| crystal | space group | case | theory | remark | result |
|---|---|---|---|---|---|
| orthorhombic InSb₃O₆(010) surface | Pbca, no. 61 | - | ML-RPBE | - | RPBE adsorption energy of O 2.46 eV |
| tetragonal AlIrBa | P4/nmm, no. 129 | - | ML-r2SCAN+rVV10 | - | predicted electronic band gap 0.00 eV |
| ZrOs on c-BN(001) | - | - | ML-DFT-r2SCAN | - | interfacial energy γ 3.26 J/m² |
| orthorhombic Ru₃Nb | Pmmn, no. 59 | - | ML-DFT-r2SCAN | - | shear elastic modulus 116 GPa |
| PbZrO3/KTaO3 on SrTiO3(001) | - | - | an ML model of a dielectric-dependent hybrid+SOC | this method failed a lab check | conduction-band offset (KTaO₃ minus PbZrO₃) -0.49 eV |
| NbSi on amorphous SiO2 | - | - | ML-DFT-r2SCAN | a learned potential made the glass | unrelaxed work of separation 0.68 J/m² |
| hexagonal SnGaCr | P6₂22, no. 180 | vacancy-mediated Ga self-diffusion, path: the easiest | ML-r2SCAN on a learned potential's paths | - | migration energy 0.56 eV |
| a-Hf₀.₆₁Al₀.₂₆Y₀.₁₃O₁.₂₂₅N₀.₃₈₇ | - | - | ML-DFT-r2SCAN | a learned potential made the glass | ε(0) 18.6 |
| rhombohedral MgCaBa₆O₈ | R-3m, no. 166 | - | ML-DFT-r2SCAN | - | predicted electronic band gap 2.56 eV |
| trigonal Na₄MgO₆C₆N₆ | P-31c, no. 163 | - | ML-DFT-r2SCAN | without LO-TO splitting | ω_max(Γ) 1808 1/cm |
| tetragonal Ta₄Zr₃ | I4/mmm, no. 139 | - | ML-DFT-HSE06 | - | predicted electronic band gap 0.00 eV |
| orthorhombic aluminum orthovanadate | Cmcm, no. 63 | vanadium-on-Al antisite | ML-DFT-HSE06 | further charges may be stable | trap level Et − Ev (+1/0) 2.17 eV |
| orthorhombic Pt₁₅AgFe₉Sc₃ | Cmmm, no. 65 | - | ML-DFT-r2SCAN | - | B0 198 GPa |
| a-Sb₁₇Te₆₂Se₂₁ | - | - | ML-r2SCAN+rVV10 | a learned potential made the glass | formation energy per atom (E_form) 0.03 eV/atom |
| orthorhombic Ni₃Nb₂Zr₄Mg₆Ge₆ | Cmcm, no. 63 | - | ML-DFT-r2SCAN | - | unscreened plasma frequency 2.06 eV |
| hexagonal GeSi₈C₉ | P6₃cm, no. 185 | at 300 K | ML-DFT-r2SCAN | - | phonon thermal conductivity of the isotopically pure crystal 227 W/mK |